In place of calculations or measurements, all entries below give a machine-learned model's estimate of what the named method would yield. Some random noise has been added.

For an Ag–Hf defect pair (Ag_{Ge}–Hf_{i}) in zinc-blende Si0.5Ge0.5 (ordered alloy structure), we find the surrogate hybrid DFT (HSE06) binding energy (positive if they attract) (between neutral defects) to be 2.3 eV.
With exchange and correlation described by surrogate hybrid DFT (HSE06), the pairing energy (> 0 is attractive) for neutral defects for a vanadium substitutional neighboring a W substitutional in α-germanium is 1.7 eV.
For the stepwise interstitial binding energy for the complex formed when the Ru interstitial joins a dopant-vacancy complex of composition Ge3V in diamond cubic Si (remark: all defects neutral), the surrogate hybrid DFT (HSE06) value is about 3.67 eV.
Checked the surrogate hybrid DFT (HSE06) complex binding energy for neutral defects (positive if bound) for Ca on Ge's site next to Pd on Ge's site in zinc-blende SiGe (F-43m, an ordered alloy) and got 0.82 eV.
Based on surrogate hybrid DFT (HSE06), the pair binding energy (neutral pair from neutral constituents, energy cost of separating the pair) for the Y-O pair (YGe–OGe) in zinc-blende Si₀.₅Ge₀.₅ (long-range-ordered alloy) is estimated at 3.6 eV.
Result for a defect pair of substitutional H on the Ge site and substitutional Cd on the Si site in zinc-blende Si0.5Ge0.5 (modeled as an ordered alloy), surrogate hybrid DFT (HSE06) level, complex binding energy (energy cost of separating the pair) for neutral defects: about 1.62 eV.
